Learned estimates of DFT results for known or invented materials (not simulated directly):

Formula; Space group; Method; Refractive index (RI)
NaBiSiO5; C2/c; ML-HSE06; 1.87